Surrogate-model predictions

crystal; method; remark; ideal work of separation (W_sep) [J m⁻²]
Ag(111) [Fm-3m] deposited on SnSe(100) [Pnma]; ML-estimated r²SCAN+rVV10; this method failed a lab check: work of separation; 0.87